Approximate values from a learned model for materials that may not exist (not calculations)

According to ML-DFT (r2SCAN), Mo2S3 on AlGaSb2(001) has an interfacial energy per unit area (γ_int) of 0.22 J/m².
According to ML-DFT (r2SCAN), the Ni3B/4H-SiC (000-1) contact has an interfacial energy per unit area (γ_int) of 1.48 J/m².
At the ML-DFT (r2SCAN) level, the ScSi/InAlAs2 (001) contact shows an interfacial energy per unit area (γ_int) of -0.12 J/m².
According to ML-DFT (r2SCAN), the α-FeSi2/4H-SiC (000-1) contact has an interfacial energy per unit area (γ_int) of 1.46 J/m².
At the ML-DFT (r2SCAN) level, the TaB/AlSb (001) contact shows an interfacial energy per unit area (γ_int) of 1.96 J/m².
At the ML-DFT (r2SCAN) level, the Fe/ZnS (001) contact shows an interfacial energy per unit area (γ_int) of 3.34 J/m².
According to ML-DFT (r2SCAN), the VCoSi/GaP (001) contact has an interfacial energy per unit area (γ_int) of 1.53 J/m².
At the ML-DFT (r2SCAN) level, the Sn/AlAs (110) contact shows an interfacial energy per unit area (γ_int) of 0.64 J/m².
At the ML-DFT (r2SCAN) level, the VSb2/Ge (111) contact shows an interfacial energy per unit area (γ_int) of 0.77 J/m².
At the ML-DFT (r2SCAN) level, the RhBi/β-Ga2O3 (001) contact shows an interfacial energy per unit area (γ_int) of 1.42 J/m².
At the ML-DFT (r2SCAN) level, the Ta5Si3/GaAs (001) contact shows an interfacial energy per unit area (γ_int) of 1.38 J/m².
According to ML-DFT (r2SCAN), VNi2 on GaAs(001) has an interfacial energy per unit area (γ_int) of 1.00 J/m².